Calculated results with some random noise added

Within approximate HSE06 hybrid DFT, magnesium hopping between interstitial positions in bixbyite Sc2O3 (+2 charge state) (remark: 1 of the search's elastic bands or relaxations gave no result, which could hide a lower path) is found to have a migration barrier (in all three dimensions) of 1.52 eV.
Within approximate r2SCAN meta-GGA, Ge migration by the vacancy mechanism in TiO2 [P42/mnm] (rutile, on Ti's site, paired with a vacancy of Ti, charge -4) is found to have a migration barrier (along [0 0 1]) of 1.46 eV.
V_Ga-mediated Y_Ga diffusion in zinc-blende GaP (-3 charge state) was studied in approximate HSE06 hybrid DFT, where its migration barrier (in all three dimensions) equals 2.46 eV.
Within approximate HSE06 hybrid DFT, bromine hopping between interstitial positions in diamond-cubic C (+1 charge state) is found to have a migration barrier (in all three dimensions) of 5.41 eV.
Zinc hopping between interstitial positions in zinc-blende BN (+2 charge state) was studied in approximate r2SCAN meta-GGA, where its migration barrier (in all three dimensions) equals 1.59 eV.
Vanadium migration by the interstitial mechanism in Si3N4 [P63/m] (β-phase, charge +2, unpaired electrons: 3) was studied in approximate r2SCAN meta-GGA, where its migration barrier (along [0 0 1]) equals 1.12 eV.
Nitrogen hopping between interstitial positions in corundum Al2O3 (+3 charge state) was studied in approximate HSE06 hybrid DFT (remark: r2SCAN's barrier changed by +0.36 eV from the smaller supercell to the larger, so it may not be converged in the cell's size), where its migration barrier (in all three dimensions) equals 3.34 eV.
Within approximate r2SCAN meta-GGA, palladium hopping between interstitial positions in wurtzite BeO (neutral) is found to have a migration barrier (within the (0 0 1) plane) of 0.11 eV.
Beryllium hopping between interstitial positions in bixbyite Y2O3 (+2 charge state) was studied in approximate r2SCAN meta-GGA, where its migration barrier (in all three dimensions) equals 2.02 eV.
Within approximate HSE06 hybrid DFT, indium hopping between interstitial positions in wurtzite AlN (+1 charge state) (remark: r2SCAN's barrier changed by +0.47 eV from the smaller supercell to the larger, so it may not be converged in the cell's size) is found to have a migration barrier (within the (0 0 1) plane) of 1.05 eV.
Within approximate HSE06 hybrid DFT, nitrogen hopping between interstitial positions in bulk 2H-WSe2 (neutral, unpaired electrons: 1) is found to have a migration barrier (within the (0 0 1) plane) of 2.14 eV.
Phosphorus hopping between interstitial positions in hexagonal La2O3 (-1 charge state) was studied in approximate r2SCAN meta-GGA, where its migration barrier (within the (0 0 1) plane) equals 0.59 eV.
Within approximate r2SCAN meta-GGA, V_Ta-mediated Cr_Ta diffusion in rock-salt TaC (remark: The lowest form has the vacancy as far from the guest as the definition allows, so they may repel, and be kept together only by the definition) is found to have a migration barrier (in all three dimensions) of 5.42 eV.
Within approximate r2SCAN meta-GGA, V_Zn-mediated Mg_Zn diffusion in zinc-blende ZnS (-2 charge state) is found to have a migration barrier (in all three dimensions) of 1.27 eV.
Magnesium hopping between interstitial positions in zinc-blende AlAs (+2 charge state) was studied in approximate r2SCAN meta-GGA, where its migration barrier (in all three dimensions) equals 1.24 eV.